Compound  Symmetry  Case  Method  Remark  Result
ScHf4C6  I4/mmm  (112) surface  ML-r2SCAN meta-GGA  -  work function 3.66 eV
monoclinic Sr3Sb2P4  No. 4  -  ML-r2SCAN meta-GGA  -  predicted band gap 0.68 eV
β-Al0.25In0.25Ga1.5O3–β-Al0.75In0.5Ga0.75O3 heterointerface, pseudomorphic on β-Al0.75Ga1.25O3(010)  -  -  an ML model of a dielectric-dependent hybrid + spin-orbit coupling  this method failed a lab check  hole barrier from the first layer into the second -0.05 eV
MgMn4Sn6  I-42m  -  ML-r2SCAN meta-GGA  -  plasma frequency 2.34 eV